Approximate values from a learned model for materials that may not exist

Ni₂SiTe₄ (No. 11) | ML-r2SCAN+rVV10 | formation enthalpy: -0.17 eV atom⁻¹
RhPdVO₆ (No. 150) | ML-r2SCAN+U | formation enthalpy: -1.33 eV atom⁻¹
LiVPO₄ (No. 63) | ML-r2SCAN+U | formation enthalpy: -2.53 eV atom⁻¹
PdCu₂ (No. 164) | ML-r2SCAN+rVV10 | formation enthalpy: -0.08 eV atom⁻¹
SrCdI₄ (No. 63) | ML-r2SCAN meta-GGA | formation enthalpy: -1.30 eV atom⁻¹
Mo₄Al (No. 148) | ML-r2SCAN meta-GGA | formation enthalpy: -0.12 eV atom⁻¹
Cd24Be5SnSe30 (C2) | ML-HSEsol | formation enthalpy: -0.70 eV atom⁻¹
V₃MnPd₄ (No. 65) | ML-r2SCAN meta-GGA | formation enthalpy: -0.30 eV atom⁻¹